| crystal | functional | remark | mass density [g/cm³] |
|---|---|---|---|
| amorphous Ge17Te58S25 | ML-r²SCAN+rVV10 | a learned potential made the glass | 4.75 |